Estimated by a model fitted to DFT

With ML-estimated r2SCAN+rVV10, we obtain for Fm-3m Al(100) on R-3m KNdS2(10-14) (remark: this method failed a lab check: work of separation) an ideal work of separation of 0.61 J/m^2.
With ML-estimated r2SCAN+rVV10, we obtain for a film of monoclinic Nb6C5 (110) on hexagonal TiSe (10-10) an ideal work of separation of 2.18 J/m^2.
Calculations on Pbcn W2C(010) on Fm-3m DyH2(110) with ML-estimated r2SCAN+rVV10 yield an ideal work of separation of 3.03 J/m^2.
Calculations on a film of cubic TiRu (111) on orthorhombic VB (001) with ML-estimated r2SCAN+rVV10 yield an ideal work of separation of 5.06 J/m^2.
With ML-estimated r2SCAN+rVV10, we obtain for P4/mmm CuAu(101) on P4/nmm AcOCl(001) (remark: this method failed a lab check: work of separation) an ideal work of separation of 0.55 J/m^2.
With ML-estimated r2SCAN+rVV10, we obtain for a film of orthorhombic Mo2C (111) on monoclinic NbSb2 (001) an ideal work of separation of 3.67 J/m^2.
Calculations on a film of trigonal Sc2C (0001) on trigonal ZrTe2 (0001) with ML-estimated r2SCAN+rVV10 yield an ideal work of separation of 1.96 J/m^2.
With ML-estimated r2SCAN+rVV10, we obtain for a film of rhombohedral PdCoO2 (01-12) on face-centered cubic Pt (111) an ideal work of separation of 2.39 J/m^2.